Pt₆H₁₆CdN₂O₁₁ in C2/c was studied in ML-r2SCAN+rVV10, where its bulk modulus B equals 61 GPa.
Within ML-r2SCAN, La₂AgC₄ in I4/mmm is found to have a plasma energy ħω_p of 3.98 eV.
Ti₂InBO₇ in R3 was studied in ML-r2SCANh (remark: without LO-TO splitting), where its top zone-centre optical mode equals 1072 cm⁻¹.
Within ML-r2SCAN+rVV10, a neutral Te vacancy in AgMg2InTe4 in I-42m (Te-rich) is found to have an E_f of 2.70 eV.
non-crystalline Zr₀.₈Nb₀.₁₅Hf₀.₀₅ was studied in ML-r2SCAN (remark: a learned potential made the glass; the modulus is about 15% above a fully relaxed glass's), where its modulus of elasticity equals 65 GPa.
a Ti₀.₇Pr₀.₃O₁.₈₅ gate dielectric on InGaP₂ was studied in ML-r2SCAN with hybrid band edges (remark: a learned potential made the glass; this method failed a lab check; 4f levels left out), where its conduction band offset (CBO, Ti₀.₇Pr₀.₃O₁.₈₅ minus InGaP₂) equals 1.01 eV.
Within ML-r2SCAN, a (01-12)-oriented Ti₃TaCo₄ surface in R-3m is found to have a DFT-r2SCAN adsorption energy of atomic hydrogen of -0.97 eV.
Hf₁₀Ga₁₅Ni₂Bi₁₀Pt₃ in Pm-3m was studied in ML-r2SCAN, where its resistivity ρ at 300 K equals 63 μΩ-cm.
Eu₂Gd₃Y₄Cu₉O₂₁ in Pmmm was studied in ML-r2SCAN+U, where its bulk modulus B equals 149 GPa.
a B2 HoMg(100)/rhombohedral Al₂O₃(0001) stack was studied in ML-r2SCAN+rVV10 (remark: this method failed a lab check), where its work of separation W_sep equals 2.26 J/m².
Within ML-r2SCAN with HSE06's shift, Al₀.₅Zr₀.₂₈Hf₀.₂₂Ox glass (remark: a learned potential made the glass; this method failed a lab check) is found to have a predicted Tauc optical gap of 5.47 eV.
Within ML-r2SCAN, RuCa on amorphous Al2O3 (remark: a learned potential made the glass) is found to have an unrelaxed Wad of 2.16 J/m².